Q: What does ML-r2SCAN+rVV10 give for 2L-Zr2SnAsTe2 (remark: this method failed a lab check)?
A: The interfacial work of separation is 0.419 J m-2.

Task: estimate the ML-r2SCAN+rVV10 result for 2L-FeNiSb2S6 (remark: this method failed a lab check).
Answer: interfacial work of separation 0.363 J m-2

Q: What does ML-r2SCAN+rVV10 give for bilayer NiZr2N2Te2 (remark: this method failed a lab check)?
A: The interfacial work of separation is 0.346 J m-2.

Task: estimate the ML-r2SCAN+rVV10 result for 2L-CrCl(OH)2 (SG 62) (remark: this method failed a lab check).
Answer: interfacial work of separation 0.644 J m-2

Q: What does ML-r2SCAN+rVV10 give for 2L-AgGaP2Se6 (remark: this method failed a lab check)?
A: The interfacial work of separation is 0.266 J m-2.

Task: estimate the ML-r2SCAN+rVV10 result for 2L-NiTe (remark: this method failed a lab check).
Answer: interfacial work of separation 0.607 J m-2

Task: estimate the ML-r2SCAN+rVV10 result for 2L-Cd3Ge4O10(OH)2 (remark: this method failed a lab check).
Answer: interfacial work of separation 0.374 J m-2

Q: What does ML-r2SCAN+rVV10 give for 2L-CdSeO3(H2O) (remark: this method failed a lab check)?
A: The interfacial work of separation is 0.256 J m-2.